According to ML-r2SCAN+rVV10 with HSE06 band edges, the cubic Cu3TaSe4(110)/trigonal SiO2(10-10) interface has a valence band offset (Cu3TaSe4 relative to SiO2) of 3.51 eV.
At the ML-r2SCAN+rVV10 with HSE06 band edges level, Fm-3m K2Se(110) on Pnnm SiP2(001), fit 2 shows a valence band offset (K2Se relative to SiP2) of -1.02 eV.
According to ML-r2SCAN+rVV10 with HSE06 band edges, P63/mmc WSe2(0001) on P63/mmc MoTe2(0001), fit 2 has a valence band offset (WSe2 relative to MoTe2) of 0.01 eV.
At the ML-r2SCAN+rVV10 with HSE06 band edges level, the orthorhombic BaCu4S3(010)/tetragonal Cu2CdGeSe4(001) interface shows a valence band offset (BaCu4S3 relative to Cu2CdGeSe4) of 0.33 eV.
At the ML-r2SCAN+rVV10 with HSE06 band edges level, the cubic GaAs(100)/hexagonal MoSe2(0001) interface shows a valence band offset (GaAs relative to MoSe2) of 0.89 eV.
At the ML-r2SCAN+rVV10 with HSE06 band edges level, the hexagonal BN(0001)/rhombohedral CaSnO3(0001) interface shows a valence band offset (BN relative to CaSnO3) of -0.95 eV.
According to ML-r2SCAN+rVV10 with HSE06 band edges, F-43m InSb(110) on Cmce KO(111) has a valence band offset (InSb relative to KO) of 0.41 eV.
According to ML-r2SCAN+rVV10 with HSE06 band edges, the orthorhombic YScO3(110)/cubic GaAs(110) interface has a valence band offset (YScO3 relative to GaAs) of -2.94 eV.
At the ML-r2SCAN+rVV10 with HSE06 band edges level, the rhombohedral RbLaS2(0001)/cubic MgSe2(100) interface shows a valence band offset (RbLaS2 relative to MgSe2) of 1.73 eV.
According to ML-r2SCAN+rVV10 with HSE06 band edges, the tetragonal HgCdTe2(100) [zincblende (110)]/tetragonal HfSiO4(100) interface has a valence band offset (HgCdTe2 relative to HfSiO4) of 3.85 eV.
According to ML-r2SCAN+rVV10 with HSE06 band edges, P42/nmc HfO2(001) on F-43m BP(100) has a valence band offset (HfO2 relative to BP) of -4.17 eV.
According to ML-r2SCAN+rVV10 with HSE06 band edges, the tetragonal HfO2(100)/orthorhombic PtGeSe(010) interface has a valence band offset (HfO2 relative to PtGeSe) of -1.53 eV.
At the ML-r2SCAN+rVV10 with HSE06 band edges level, the tetragonal MgF2(101)/rhombohedral RbHoSe2(0001) interface (remark: 4f levels left out) shows a valence band offset (MgF2 relative to RbHoSe2) of -7.25 eV.
At the ML-r2SCAN+rVV10 with HSE06 band edges level, the hexagonal AgAlO2(10-10)/tetragonal CaO2(001) interface shows a valence band offset (AgAlO2 relative to CaO2) of 0.00 eV.
At the ML-r2SCAN+rVV10 with HSE06 band edges level, P-3m1 PtS2(0001) on Fm-3m GeTe(100) shows a valence band offset (PtS2 relative to GeTe) of -1.03 eV.
According to ML-r2SCAN+rVV10 with HSE06 band edges, the hexagonal K3Bi(10-11)/monoclinic Ba2Bi2O5(100) interface has a valence band offset (K3Bi relative to Ba2Bi2O5) of 2.15 eV.
According to ML-r2SCAN+rVV10 with HSE06 band edges, the orthorhombic YAlO3(100)/tetragonal Ca4Bi2O(001) interface, coincidence cell 2 has a valence band offset (YAlO3 relative to Ca4Bi2O) of -4.83 eV.
At the ML-r2SCAN+rVV10 with HSE06 band edges level, the orthorhombic Rb2S5(001)/hexagonal AgAlO2(10-10) interface shows a valence band offset (Rb2S5 relative to AgAlO2) of 0.72 eV.
According to ML-r2SCAN+rVV10 with HSE06 band edges, the trigonal Cs2PtC2(11-20)/orthorhombic FeP2(010) interface has a valence band offset (Cs2PtC2 relative to FeP2) of 0.91 eV.
According to ML-r2SCAN+rVV10 with HSE06 band edges, the monoclinic Te2O5(10-1)/cubic BP(110) interface has a valence band offset (Te2O5 relative to BP) of -1.88 eV.
At the ML-r2SCAN+rVV10 with HSE06 band edges level, Pnma Sb2Se3(100) on F-43m YNiSb(110) shows a valence band offset (Sb2Se3 relative to YNiSb) of -0.87 eV.
According to ML-r2SCAN+rVV10 with HSE06 band edges, the rhombohedral Sb2Te3(0001)/InSe(0001) (P63/mmc) interface has a valence band offset (Sb2Te3 relative to InSe) of 0.88 eV.
At the ML-r2SCAN+rVV10 with HSE06 band edges level, P63/mmc MoSe2(0001) on C2/m AlNbO4(001) shows a valence band offset (MoSe2 relative to AlNbO4) of 3.01 eV.
At the ML-r2SCAN+rVV10 with HSE06 band edges level, the orthorhombic Ca2SnO4(101)/tetragonal Bi2O2Se(103) interface, coincidence cell 2 shows a valence band offset (Ca2SnO4 relative to Bi2O2Se) of -1.76 eV.
According to ML-r2SCAN+rVV10 with HSE06 band edges, the rhombohedral Sb2Te3(0001)/cubic Si(100) interface has a valence band offset (Sb2Te3 relative to Si) of 0.42 eV.
According to ML-r2SCAN+rVV10 with HSE06 band edges, the orthorhombic ZnO2H2(101)/hexagonal GaN(10-10) interface has a valence band offset (ZnO2H2 relative to GaN) of -1.77 eV.
At the ML-r2SCAN+rVV10 with HSE06 band edges level, the tetragonal AgAlTe2(101)/monoclinic Ca3WO6(010) interface shows a valence band offset (AgAlTe2 relative to Ca3WO6) of 3.06 eV.
According to ML-r2SCAN+rVV10 with HSE06 band edges, Ia-3 Dy2O3(110) on P41212 TeO2(100) (remark: 4f levels left out) has a valence band offset (Dy2O3 relative to TeO2) of -0.46 eV.
According to ML-r2SCAN+rVV10 with HSE06 band edges, the orthorhombic FeSe2(101)/monoclinic BiVO4(11-1) interface, coincidence cell 2 has a valence band offset (FeSe2 relative to BiVO4) of 1.49 eV.
According to ML-r2SCAN+rVV10 with HSE06 band edges, the cubic C(100)/trigonal CaCd2Sb2(0001) interface has a valence band offset (C relative to CaCd2Sb2) of -1.06 eV.
According to ML-r2SCAN+rVV10 with HSE06 band edges, the trigonal MgI2(0001)/rhombohedral Al6Ge5(10-11) interface has a valence band offset (MgI2 relative to Al6Ge5) of -2.57 eV.
According to ML-r2SCAN+rVV10 with HSE06 band edges, the cubic VFeSb(110)/trigonal Ba5Nb4O15(0001) interface has a valence band offset (VFeSb relative to Ba5Nb4O15) of 3.09 eV.